Calculated results with some random noise added

approximate r2SCAN predicts that interstitial Ga (Gaᵢ) diffusion in β-N₄Si₃ (q=+1) has a migration barrier Em in the [0 0 1] direction of 0.41 eV.
approximate HSE06 predicts that N on C's site next to Si on C's site in 4H-SiC [P63mc] has a binding energy for EF at the CBM (positive = bound) of 0.31 eV.
approximate HSE06 gives Mg on Ga's site next to Mg on Ga's site in β-Ga2O3 [C2/m] a binding energy for (Mg_Ga–Mg_Ga)• from Mg_Ga× + Mg_Ga• (positive = bound) of 0.24 eV.
approximate HSE06 predicts that the Y-Be pair (Y_Al–Be_Al) in 2H-AlN has a binding energy for (Be_Al–Y_Al)′ from Be_Al′ + Y_Al× (positive = bound) of -0.42 eV.
approximate HSE06 gives an Al dopant on a Zr site (Al_Zr) in ordered Hf₀.₅Zr₀.₅O₂ [No. 7] (alloy in an ordered configuration) an ε(0/1-) − Ev of 0.66 eV.
approximate HSE06 predicts that Ba on Hf's site next to In on Hf's site in monoclinic HfO2 [P21/c] (remark: the host may rearrange around Ba_Hf–In_Hf(0); the host may rearrange around Ba_Hf–In_Hf(-1)) has an ε(0/1-) − Ev of 0.87 eV.
approximate HSE06 predicts that the F-C pair (Fᵢ–C_O) in m-O₂Zr (remark: C_O–F_i(0) can rearrange into a lower defect; the host may rearrange around C_O–F_i(0); C_O–F_i can rearrange into a lower defect; the host may rearrange around F_i(0); F_i can rearrange into a lower defect) has a binding energy for neutral pair from neutral constituents (positive = bound) of 3.5 eV.
approximate HSE06 predicts that the Y-Si pair (Y_Al–Si_Al) in corundum (Al₂O₃) has a binding energy for neutral pair from neutral constituents (positive = bound) of 0.59 eV.
approximate r2SCAN predicts that vacancy-assisted diffusion of substitutional S on O sites in α-quartz O₂Si (q=+2) (remark: r2SCAN's barrier changed by +0.54 eV from the smaller supercell to the larger, so it may not be converged in the cell's size; The r2SCAN search in 72 sites also met a path whose top is at only about 2.7 eV; The lowest form's or the saddle's largest moves, in the smaller cell and then in HSE06, add up to over 0.8 Å, so HSE06's value is less sure) has a migration barrier in all three dimensions of 3.34 eV.
approximate HSE06 gives the vacancy-Hf pair (V_Zn–Hf_In) in GaInO₄Zn [No. 10] (alloy in an ordered configuration) (remark: the host may rearrange around Hf_In–v_Zn(+2); a lower state of Hf_In–v_Zn(+2) may be missing; the host may rearrange around v_Zn(+1); a lower state of v_Zn(+1) may be missing) a binding energy for EF at the VBM (positive = bound) of -0.53 eV.
approximate HSE06 gives the Pt-N pair (Pt_Si–N_Si) in diamond cubic Si (remark: N_Si–Pt_Si(-1) has rearranged away from the named sites) an Ec − ε(1+/1-) of 0.54 eV.